# Approximate values from a learned model for possibly hypothetical materials (not calculations)

compound & functional & remark & n-type SBH [eV] \\
\hline
P6/mmm NdGa2(0001) on Cm AlGa3N4(010) [wurtzite (11-20)] & ML-r2SCAN+rVV10 with HSE06 band edges & this method failed a lab check; 4f levels left out & 1.41 \\
K$_{3}$As(0001) covered by MoSi$_{2}$(101) & ML-r2SCAN+rVV10 with HSE06 band edges & this method failed a lab check & 0.16 \\
In$_{2}$Se$_{3}$(10$\bar{1}$0) covered by Mo$_{3}$B$_{2}$(100) & ML-r2SCAN+rVV10 with HSE06 band edges & this method failed a lab check & 0.55 \\
Cmcm ZrGe2(021) on P4mm PbTiO3(210) & ML-r2SCAN+rVV10 with HSE06 band edges & this method failed a lab check & 0.62 \\
CaCN$_{2}$(01$\bar{1}$2) covered by TiAlN$_{2}$(001) [rock salt (100)] & ML-r2SCAN+rVV10 with HSE06 band edges & this method failed a lab check & 0.94 \\
AlSb(110) covered by Ni$_{3}$N(0001) & ML-r2SCAN+rVV10 with HSE06 band edges & this method failed a lab check & 0.80 \\
MgSe(100) covered by AuSn(0001) & ML-r2SCAN+rVV10 with HSE06 band edges & this method failed a lab check & 0.92 \\
P-62m Pd2Si(10-10) on I41/amd YPO4(110) & ML-r2SCAN+rVV10 with HSE06 band edges & this method failed a lab check & 3.09 \\
Zr$_{3}$GeO$_{8}$(101) covered by CuS(0001) & ML-r2SCAN+rVV10 with HSE06 band edges & this method failed a lab check & 2.20 \\
HfSiO$_{4}$(100) covered by Nb$_{5}$Se$_{4}$(100) & ML-r2SCAN+rVV10 with HSE06 band edges & this method failed a lab check & 2.31 \\
ScPtSb(110) covered by PtTe$_{2}$(0001) & ML-r2SCAN+rVV10 with HSE06 band edges & this method failed a lab check & 0.81 \\
Cu$_{2}$CdSiSe$_{4}$(110) covered by LaH$_{2}$(111) & ML-r2SCAN+rVV10 with HSE06 band edges & this method failed a lab check & -0.02 \\
Bi$_{2}$OS$_{2}$(001) covered by ScGe$_{2}$(010) & ML-r2SCAN+rVV10 with HSE06 band edges & this method failed a lab check & -0.57 \\
film of TaN(10-10) (P-62m) on cubic Tl2PtCl6(110) & ML-r2SCAN+rVV10 with HSE06 band edges & this method failed a lab check & 0.27 \\
Rb$_{2}$Se$_{3}$(010) covered by PdTe$_{2}$(0001) & ML-r2SCAN+rVV10 with HSE06 band edges & this method failed a lab check & 0.86 \\
Al$_{2}$TiO$_{5}$(011) covered by HfN(100) & ML-r2SCAN+rVV10 with HSE06 band edges & this method failed a lab check & 0.43 \\